# Values estimated by a neural network for known or invented materials (not simulated directly)

ML-r2SCAN run on orthorhombic CoPO4 (#74) finished: shear modulus = 81 GPa